# ML estimates (not first-principles results)

According to ML-r2SCAN meta-GGA, Zn2CdSe3 (space group Cc, No. 9) has a static permittivity of 9.8.
According to ML-r2SCAN meta-GGA, Cu9TlCa7O18 (space group R-3m, No. 166) has a static permittivity of 13.4.
According to ML-r2SCAN+U and HSE06, FeCoF6 (space group P6/m, No. 175) has a static permittivity of 7.6.
At the ML-r2SCAN meta-GGA level, CuYCaSe3 (space group R-3, No. 148) shows a static permittivity of 14.5.
According to ML-r2SCAN and HSE06, Cu8Sr3BaSi8O28 (space group Pnma, No. 62) has a static permittivity of 8.1.
According to ML-r2SCAN meta-GGA, Te2SeO3 (space group P2_1/c, No. 14) has a static permittivity of 17.4.
According to ML-r2SCAN+U and HSE06, LaSi3O7 (space group P2_1/m, No. 11) has a static permittivity of 8.7.
According to ML-HSE06 hybrid DFT, Ru2Si2O7 (space group C2/m) has a static permittivity of 8.9.
According to ML-r2SCAN+rVV10, Ge3Pt2Se3 (space group R-3, No. 148) has a static permittivity of 25.0.
According to ML-r2SCAN and r2SCAN+rVV10, CaPb2C2Cl2 (space group C2/m, No. 12) has a static permittivity of 15.9.
At the ML-r2SCAN meta-GGA level, HfZn2O4 (space group Imma, No. 74) shows a static permittivity of 19.7.
According to ML-r2SCAN meta-GGA, Na3PaNp2N6 (space group C2/m) has a static permittivity of 24.4.
At the ML-r2SCAN0 level, CsPTeO5 (space group P-1, No. 2) shows a static permittivity of 9.0.
According to ML-r2SCAN meta-GGA, copper thiogallate (space group I4/mcm, No. 140) has a static permittivity of 10.7.
At the ML-HSE06 hybrid DFT level, RhAl2Ta3Sr6O18 (space group I-4, No. 82) shows a static permittivity of 25.2.
At the ML-HSE06 hybrid DFT level, HfRb2Si3O9 (space group P6_3/m, No. 176) shows a static permittivity of 7.7.
According to ML-r2SCAN and r2SCAN+rVV10, PuYTl2S4 (space group P2/m, No. 10) has a static permittivity of 21.1.
At the ML-r2SCAN meta-GGA level, Hg2CdCl6 (space group P-31m, No. 162) shows a static permittivity of 9.7.
According to ML-r2SCAN+U and HSE06, beryllium monoxide (space group I4_1md, No. 109) has a static permittivity of 6.41.
According to ML-r2SCAN, with PBEsol+U's ε∞, W2NiO7 (space group C2/c, No. 15) has a static permittivity of 18.4.
At the ML-r2SCAN meta-GGA level, SrAsP (space group I212121) shows a static permittivity of 15.6.
According to ML-r2SCANh, In4ZnCuGe2N8 (space group P-4, No. 81) has a static permittivity of 13.3.
At the ML-HSE06 hybrid DFT level, Mo3As2Cl12O7 (space group Cmc2_1, No. 36) shows a static permittivity of 4.98.
According to ML-r2SCAN meta-GGA, SnIn2O5 (space group Amm2, No. 38) has a static permittivity of 11.4.
According to ML-r2SCAN+U+rVV10 and HSE06, Ti4Rb3Cs3I9Br9 (space group I4/mmm, No. 139) has a static permittivity of 8.7.
At the ML-r2SCAN and r2SCAN+rVV10 level, BeHgTe2 (space group Cm, No. 8) shows a static permittivity of 14.3.
According to ML-r2SCAN, with HSE06's ε∞, Fe5In2La3O15 (space group Cmc2_1, No. 36) has a static permittivity of 23.8.
According to ML-r2SCAN+U and HSE06, MoCrLaMgO6 (space group Pc, No. 7) has a static permittivity of 20.8.
According to ML-r2SCAN+U and HSE06, WFeLaCaS6 (space group P1, No. 1) has a static permittivity of 20.4.
At the ML-r2SCAN meta-GGA level, LiLaC2O6 (space group P2_1/m, No. 11) shows a static permittivity of 10.2.
According to ML-r2SCAN meta-GGA, W2Ga6Ba11N18 (space group F-43m, No. 216) has a static permittivity of 19.8.
At the ML-r2SCAN meta-GGA level, TaLa2KO6 (space group C2/m, No. 12) shows a static permittivity of 15.0.